Machine-learning estimates, not calculations

[ML-DFT-HSE06] m-HfO2, complex formed by a barium dopant on a hafnium site and a lanthanum dopant on a hafnium site (remark: shallow levels aren't counted): ε(1-/3-) − E_v = 1.86 eV
[ML-DFT-HSE06] corundum (Al2O3), complex formed by a carbon dopant on an oxygen site and a sodium dopant on an aluminum site: pairing energy for neutral defects (positive = bound) = 6.01 eV
[ML-estimated DFT-HSE06] 4H-SiC [No. 186], complex formed by a beryllium dopant on a silicon site and an indium dopant on a silicon site: pairing energy for neutral defects (positive = bound) = 0.64 eV
[surrogate DFT-HSE06] monoclinic ZrO2, complex formed by an arsenic dopant on an oxygen site and a lithium dopant on a zirconium site (remark: shallow levels aren't counted): ε(0/2-) − E_v = 3.15 eV